Surrogate-model predictions

Compound & Symmetry & Case & Theory & Remark & Result \\
\hline
HfZrO4 & Pc & complex of silver at a hafnium site and sulfur substituting for oxygen, an ordered alloy & ML-estimated HSE06 & shallow levels aren't counted & -1/-3 charge-state transition energy above the VBM 2.76 eV \\
zinc-blende AlAs & F-43m & 1NN complex of interstitial Cr with S occupying one As site & ML-estimated HSE06 & shallow levels aren't counted & transition level above valence band (+1/0) 1.93 eV \\
Si-I & - & Pd_Si substitution beside a Ga_Si substitution & ML-estimated HSE06 & shallow levels aren't counted & ε(+1/0) above the valence band maximum 0.45 eV \\
hexagonal La2O3 & P-3m1 & interstitial Mn beside a F interstitial & ML-estimated HSE06 & shallow levels aren't counted & transition level above valence band (0/-1) 3.66 eV \\
rock-salt MgO & - & interstitial C atom directly beside Sc occupying one Mg site & ML-predicted HSE06 & shallow levels aren't counted & +1/0 level, VBM-referenced 3.95 eV \\
α-Al2O3 & - & Ca on Al's site next to interstitial C & ML-estimated HSE06 & shallow levels aren't counted & transition level above valence band (-1/-2) 5.6 eV \\
β-Ga2O3 & C2/m & nearest-neighbour configuration of interstitial Li and a single Ga vacancy & ML-HSE06 & shallow levels aren't counted & ε(0/-1) referenced to the valence band edge 1.33 eV \\
tetragonal SrTiO3 & - & Sb on Ti's site next to interstitial Co & ML-HSE06 & shallow levels aren't counted & +3/+2 level, VBM-referenced 1.99 eV \\
baddeleyite-type HfO2 & - & vacancy of O next to interstitial N & estimated HSE06 & shallow levels aren't counted & +5/+4 thermodynamic level (from VBM) 0.64 eV \\
cubic BAs & F-43m & Ta occupying one B site as a nearest neighbour of the Ca-on-B substitution & ML-estimated HSE06 & shallow levels aren't counted & ε(+1/0) referenced to the valence band edge 1.09 eV \\
β-Si3N4 & - & Li_Si substitutional defect with Al occupying one Si site as its nearest neighbour & ML-HSE06 & shallow levels aren't counted & E(-3/-4) − E_VBM 3.49 eV \\
bixbyite In2O3 & - & N interstitial paired with Mo at a site normally held by In at nearest-neighbour distance & estimated HSE06 & shallow levels aren't counted & thermodynamic charge transition level (+2/+1) from the valence band 2.07 eV \\
4H-SiC & - & complex of Cl on the C site and an extra, interstitial Ni atom & ML-estimated HSE06 & shallow levels aren't counted & +2/+1 thermodynamic level (from VBM) 2 eV \\
low quartz (silica) & - & vanadium interstitial complexed with the copper interstitial & surrogate hybrid DFT (HSE06) & shallow levels aren't counted & (+2/+1) thermodynamic transition level above the valence band edge 3.61 eV \\
monoclinic ZrO2 & - & nearest-neighbor pair of P in place of one O atom and Ca on the Zr site & estimated HSE06 & shallow levels aren't counted & transition level above valence band (-1/-3) 3.14 eV \\
cubic Sc2O3 & - & nitrogen on the oxygen site beside a F_O substitution & ML-HSE06 & shallow levels aren't counted & (+1/0) level measured from the valence band maximum 1.85 eV \\
C & Fd-3m & C interstitial and the Zn-on-C substitution side by side & estimated HSE06 & shallow levels aren't counted & transition level for 0/-1 relative to the VBM 3.05 eV \\
litharge-type SnO & - & Fe on the Sn site next to K in place of one Sn atom & estimated HSE06 & shallow levels aren't counted & ε(+1/0) − E_V 0.11 eV \\
zircon, ZrSiO4 & - & nearest-neighbor pair of magnesium on the silicon site and cadmium at a silicon site & ML-HSE06 & shallow levels aren't counted & -1/-2 ionization level above the VBM 1.86 eV \\
wurtzite AlN & - & Re_Al-H_i pair & estimated HSE06 & shallow levels aren't counted & transition level above valence band (+2/+1) 1.78 eV \\
zinc-blende SiGe & - & B on Ge's site next to Co on Si's site, an ordered alloy & ML-HSE06 & shallow levels aren't counted & transition level above valence band (-1/-2) 0.87 eV \\
α-GaN & - & F on the N sublattice in the first coordination shell of a single Be interstitial & ML-predicted HSE06 & shallow levels aren't counted & ε(+4/+2) referenced to the valence band edge 1.43 eV \\
rutile GeO2 & P42/mnm & single Cu atom replacing Ge and a single N atom replacing O on neighbouring sites & ML-HSE06 & shallow levels aren't counted & ε(-2/-3) − E_V 2.7 eV \\
cubic Y2O3 & Ia-3 & one Hf atom in place of a host Y atom as a nearest neighbour of interstitial C & ML-HSE06 & shallow levels aren't counted & -1/-2 thermodynamic level (from VBM) 5.63 eV \\
orthorhombic Si2N2O & - & complex of Fe on the Si sublattice and S at a site normally held by N at nearest-neighbour separation & estimated HSE06 & shallow levels aren't counted & thermodynamic +1/0 level above the valence band 0.38 eV \\
diamond-cubic Ge & Fd-3m & Br on Ge's site next to interstitial O & ML-estimated HSE06 & shallow levels aren't counted & transition level for +3/+2 relative to the VBM 0.12 eV \\
HfSiO4 & I41/amd & one Se atom in place of a host O atom and Ba at a site normally held by Hf side by side & ML-predicted HSE06 & shallow levels aren't counted & ε(-1/-2) − E_V 2.67 eV \\
zinc-blende ZnS & - & single Na atom replacing Zn adjacent to the C-on-S substitution & ML-predicted HSE06 & shallow levels aren't counted & transition level above valence band (-2/-3) 2.71 eV \\
rhombohedral LaAlO3 & - & Ge on Al's site next to Li on La's site & ML-predicted HSE06 & shallow levels aren't counted & -1/-2 thermodynamic level (from VBM) 5.22 eV \\
alpha-CaF2 & - & Si_Ca substitutional defect in the first coordination shell of the P-on-F substitution & surrogate HSE06 & shallow levels aren't counted & E(+2/+1) − E_VBM 4.05 eV \\